Surrogate-model predictions

At the surrogate HSE06 level, a complex of N replacing a C atom and a K interstitial in 3C-SiC (remark: shallow levels aren't counted) shows a (+2/0) level measured from the valence band maximum of 2.05 eV.